Surrogate-model predictions

PtAl(110) [P2₁3] grown on niobium diarsenide (001) [C2/m]
functional: surrogate r2SCAN+rVV10
work of separation: 3.1 J m⁻²

palladium monotelluride (0001) [P6₃/mmc] grown on Ba₂OTe(001) [P4/nmm]
functional: surrogate r2SCAN+rVV10
remark: this method failed a lab check: work of separation
work of separation: 0.9 J m⁻²

PtCoO₂(112̄0) [R3̄m] grown on potassium chloride (100) [Fm3̄m]
functional: surrogate r2SCAN+rVV10
remark: this method failed a lab check: work of separation
work of separation: 0.7 J m⁻²

niobium gallium carbide (0001) [P6₃/mmc] grown on germanium(111) [Fd3̄m]
functional: surrogate r2SCAN+rVV10
remark: this method failed a lab check: work of separation
work of separation: 3.4 J m⁻²